Task: estimate the ML model of a dielectric-dependent hybrid + spin-orbit coupling result for β-Al0.5Y0.25Ga1.25O3/β-Ga2O3 on β-AlGaO3(010) (remark: this method failed a lab check).
Answer: electron barrier from the first layer into the second -0.70 eV

Q: What does an ML model of a dielectric-dependent hybrid + spin-orbit coupling give for BaTiO3/Ba0.5Sr0.5ZrO3 on SrTiO3(001) (remark: this method failed a lab check)?
A: The electron barrier from the first layer into the second is 1.52 eV.

Q: What does an ML model of a dielectric-dependent hybrid + spin-orbit coupling give for LaGaO3/PbHf0.5Ge0.5O3 on LaGaO3(001) (remark: this method failed a lab check)?
A: The electron barrier from the first layer into the second is -1.68 eV.

Q: What does an ML model of a dielectric-dependent hybrid + spin-orbit coupling give for PbZr0.25Ge0.75O3/CaZr0.5Ge0.5O3 on SrTiO3(001) (remark: this method failed a lab check)?
A: The electron barrier from the first layer into the second is 2.23 eV.

Q: What does an ML model of a dielectric-dependent hybrid + spin-orbit coupling give for PbTiO3/KxNa1−xNbO3 (x = 0.5) on LaAl0.75Sc0.25O3(001) (remark: this method failed a lab check)?
A: The electron barrier from the first layer into the second is -0.44 eV.

Q: What does an ML model of a dielectric-dependent hybrid + spin-orbit coupling give for BiYO3/LaAl0.75In0.25O3 on PbZr0.5Sn0.5O3(001) (remark: this method failed a lab check)?
A: The electron barrier from the first layer into the second is 1.21 eV.

Task: estimate the ML model of a dielectric-dependent hybrid + spin-orbit coupling result for BaHfxTi1−xO3 (x = 0.75)/BaxPb1−xHfO3 (x = 0.5) on SrTiO3(001) (remark: this method failed a lab check).
Answer: electron barrier from the first layer into the second 0.12 eV

Task: estimate the ML model of a dielectric-dependent hybrid + spin-orbit coupling result for β-In0.5Ga1.5O3/β-In0.25Ga1.75O3 on β-Al0.25Ga1.75O3(−201) (remark: this method failed a lab check).
Answer: electron barrier from the first layer into the second 0.14 eV

Q: What does an ML model of a dielectric-dependent hybrid + spin-orbit coupling give for NaSbO3/LaGaO3 on CaTiO3(001) (remark: this method failed a lab check)?
A: The electron barrier from the first layer into the second is 2.82 eV.

Q: What does an ML model of a dielectric-dependent hybrid + spin-orbit coupling give for SrHfxTi1−xO3 (x = 0.75)/PbZrxSn1−xO3 (x = 0.75) on LaYO3(001) (remark: this method failed a lab check)?
A: The electron barrier from the first layer into the second is -0.40 eV.

Q: What does an ML model of a dielectric-dependent hybrid + spin-orbit coupling give for AgTa0.25Nb0.75O3/BaZrO3 on PbHfO3(001) (remark: this method failed a lab check)?
A: The electron barrier from the first layer into the second is 1.92 eV.

Task: estimate the ML model of a dielectric-dependent hybrid + spin-orbit coupling result for YLuO3/KNbO3 on PbZr0.75Sn0.25O3(001) (remark: this method failed a lab check).
Answer: electron barrier from the first layer into the second -3.56 eV

Task: estimate the ML model of a dielectric-dependent hybrid + spin-orbit coupling result for PbSnO3/Y0.5Bi0.5Al0.25Sc0.75O3 on KNbO3(001) (remark: this method failed a lab check).
Answer: electron barrier from the first layer into the second 1.37 eV

Q: What does an ML model of a dielectric-dependent hybrid + spin-orbit coupling give for AgSbO3/LaScxY1−xO3 (x = 0.25) on AgNbO3(001) (remark: this method failed a lab check)?
A: The electron barrier from the first layer into the second is 3.95 eV.

Task: estimate the ML model of a dielectric-dependent hybrid + spin-orbit coupling result for β-Al0.25In0.25Ga1.5O3/β-Al0.5Ga1.5O3 on β-Al0.75Ga1.25O3(001) (remark: this method failed a lab check).
Answer: electron barrier from the first layer into the second 0.45 eV

Q: What does an ML model of a dielectric-dependent hybrid + spin-orbit coupling give for β-Al0.25In0.25Ga1.5O3/β-Al1.5In0.25Ga0.25O3 on β-Al1.25Ga0.75O3(010) (remark: this method failed a lab check)?
A: The electron barrier from the first layer into the second is 1.05 eV.

Task: estimate the ML model of a dielectric-dependent hybrid + spin-orbit coupling result for β-Al0.25In0.25Ga1.5O3/β-(AlxGa1−x)2O3 (x = 0.375) on β-Al0.75Ga1.25O3(−201) (remark: this method failed a lab check).
Answer: electron barrier from the first layer into the second 0.54 eV

Q: What does an ML model of a dielectric-dependent hybrid + spin-orbit coupling give for KNbO3/PbHfxSn1−xO3 (x = 0.75) on PbHfO3(001) (remark: this method failed a lab check)?
A: The electron barrier from the first layer into the second is 1.21 eV.

Task: estimate the ML model of a dielectric-dependent hybrid + spin-orbit coupling result for BaxSr1−xZrO3 (x = 0.5)/NaSbO3 on Ba0.5Pb0.5TiO3(001) (remark: this method failed a lab check).
Answer: electron barrier from the first layer into the second -2.90 eV

Task: estimate the ML model of a dielectric-dependent hybrid + spin-orbit coupling result for LaScO3/LaAlxY1−xO3 (x = 0.5) on KTaO3(001) (remark: this method failed a lab check).
Answer: electron barrier from the first layer into the second 0.46 eV

Q: What does an ML model of a dielectric-dependent hybrid + spin-orbit coupling give for NaTaxSb1−xO3 (x = 0.25)/SrTiO3 on BaGeO3(001) (remark: this method failed a lab check)?
A: The electron barrier from the first layer into the second is 0.15 eV.

Task: estimate the ML model of a dielectric-dependent hybrid + spin-orbit coupling result for BaHf0.5Ti0.5O3/Ba0.5Sr0.5Zr0.5Sn0.5O3 on Ba0.5Pb0.5Hf0.5Ti0.5O3(001) (remark: this method failed a lab check).
Answer: electron barrier from the first layer into the second 2.06 eV

Task: estimate the ML model of a dielectric-dependent hybrid + spin-orbit coupling result for β-Al0.75In0.5Ga0.75O3/β-AlGaO3 on β-Al0.5Ga1.5O3(001) (remark: this method failed a lab check).
Answer: electron barrier from the first layer into the second 0.94 eV

Task: estimate the ML model of a dielectric-dependent hybrid + spin-orbit coupling result for CaZrO3/AgNbO3 on AgNbO3(001) (remark: this method failed a lab check).
Answer: electron barrier from the first layer into the second -2.75 eV

Q: What does an ML model of a dielectric-dependent hybrid + spin-orbit coupling give for BaxCa1−xHfO3 (x = 0.5)/BaHfxSn1−xO3 (x = 0.5) on PbSnO3(001) (remark: this method failed a lab check)?
A: The electron barrier from the first layer into the second is 0.75 eV.

Q: What does an ML model of a dielectric-dependent hybrid + spin-orbit coupling give for SrZrxSn1−xO3 (x = 0.25)/BiLuO3 on SrSnO3(001) (remark: this method failed a lab check)?
A: The electron barrier from the first layer into the second is -0.07 eV.

Q: What does an ML model of a dielectric-dependent hybrid + spin-orbit coupling give for LaScO3/CaSnO3 on KNbO3(001) (remark: this method failed a lab check)?
A: The electron barrier from the first layer into the second is -2.22 eV.

Q: What does an ML model of a dielectric-dependent hybrid + spin-orbit coupling give for β-Al1.5Ga0.5O3/β-Al1.25In0.5Ga0.25O3 on β-Ga2O3(001) (remark: this method failed a lab check)?
A: The electron barrier from the first layer into the second is -0.80 eV.

Task: estimate the ML model of a dielectric-dependent hybrid + spin-orbit coupling result for β-AlInxGa1−xO3 (x = 0.25)/β-AlxIn1−xGaO3 (x = 0.5) on β-Al0.5Ga1.5O3(010) (remark: this method failed a lab check).
Answer: electron barrier from the first layer into the second -0.78 eV

Q: What does an ML model of a dielectric-dependent hybrid + spin-orbit coupling give for Sr0.5Pb0.5Hf0.75Sn0.25O3/BaxPb1−xSnO3 (x = 0.5) on LaLuO3(001) (remark: this method failed a lab check)?
A: The electron barrier from the first layer into the second is -2.15 eV.

Task: estimate the ML model of a dielectric-dependent hybrid + spin-orbit coupling result for BaHfxTi1−xO3 (x = 0.25)/BiInO3 on K0.5Ag0.5TaO3(001) (remark: this method failed a lab check).
Answer: electron barrier from the first layer into the second 0.98 eV

Q: What does an ML model of a dielectric-dependent hybrid + spin-orbit coupling give for BaSnxGe1−xO3 (x = 0.75)/PbHfO3 on BaSnO3(001) (remark: this method failed a lab check)?
A: The electron barrier from the first layer into the second is 2.20 eV.